Estimates, from a fitted model

# ML-estimated bandgap [electronvolts]; ML-estimated compression modulus [GPa]; ML-estimated hardness [GPa]; ML-estimated relative permittivity
aluminum indium arsenide Al<sub>0.49</sub>In<sub>0.51</sub>As: 1.54, 68, 4.69, 12.3
Eu<sub>4</sub>P<sub>2</sub>O: 0.71, 58, 3.70, 22.4
Ti0.93Gd0.07O2: 3.29, 190, 7.9, 46.6
calcium metaplumbate: 2.32, 130, 5.2, 18.0
strontium tantalum zinc oxide Sr<sub>3</sub>Ta<sub>2</sub>ZnO<sub>9</sub>: 4.47, 150, 9.5, 32.2
PdSnS4 (space group C2/m): 1.28, 42, 2.48, 15.7
GaSb0.93Bi0.07: 0.52, 57, 3.98, 16.5
copper gallium chromium selenide CuGaCr<sub>4</sub>Se<sub>8</sub> (space group F-43m, #216): 0.87, 78, 4.28, 12.0
CoGe<sub>0.96</sub>C<sub>0.04</sub>O<sub>3</sub>: 3.23, 130, 6.5, 9.0
K3Ta3(NO6)2: 3.39, 79, 4.49, 28.7
rubidium lithium lanthanum oxide Rb<sub>3</sub>Li<sub>4</sub>La<sub>7</sub>O<sub>14</sub>: 5.16, 74, 4.76, 20.4
K<sub>3</sub>La<sub>0.98</sub>Ce<sub>0.02</sub>P<sub>2</sub>O<sub>8</sub>: 7.58, 59, 3.39, 9.6
barium gadolinium titanium selenide BaGdTiSe<sub>3</sub>: 0.99, 50, 2.55, 16.0
Sr<sub>9</sub>Cd<sub>2</sub>Si<sub>2</sub>P<sub>10</sub>: 1.62, 51, 4.71, 14.8
Ba<sub>2</sub>Cd<sub>2</sub>Ge<sub>3</sub>PbS<sub>11</sub>: 2.60, 37, 2.47, 14.6
barium cerium copper selenide BaCeCuSe<sub>3</sub>: 1.71, 46, 2.06, 14.5
thulium thallium telluride TmTlTe<sub>2</sub>: 0.98, 33, 1.32, 21.9
CsHoS1.9Se0.1: 3.56, 46, 2.15, 11.1
SrLa2O4: 5.01, 90, 5.5, 25.0
ZnGe<sub>2</sub>Se<sub>4</sub>: 1.90, 36, 2.42, 12.7
NaAuSeS: 1.40, 26, 0.97, 13.1
cesium zinc tin sulfide Cs<sub>2</sub>ZnSnS<sub>4</sub>: 3.14, 20, 1.35, 7.9
bismuth mercury selenide BiHgSe: 0.24, 32, 0.87, 30.1
La(CuTe)<sub>3</sub>: 0.53, 54, 2.16, 17.1
Cd<sub>3</sub>(OI)<sub>2</sub>: 2.72, 38, 1.43, 10.6
sodium bismuth selenide Na<sub>2</sub>Bi<sub>8</sub>Se<sub>13</sub>: 0.49, 42, 0.87, 80
NdCr<sub>0.5</sub>Co<sub>0.5</sub>TeO<sub>6</sub>: 2.34, 130, 7.4, 13.8
Y<sub>4</sub>GeCu<sub>8</sub>S<sub>12</sub>: 1.94, 73, 3.50, 13.0
manganese zinc phosphide MnZnP<sub>2</sub>: 0.71, 80, 5.1, 18.6
magnesium scandium copper sulfide MgScCuS<sub>3</sub>: 2.12, 74, 2.98, 18.3
LaTlP<sub>2</sub>Se<sub>6</sub>: 2.12, 31, 1.75, 14.6
CsTa3Te0.1Se1.9O12: 3.89, 67, 5.3, 32.2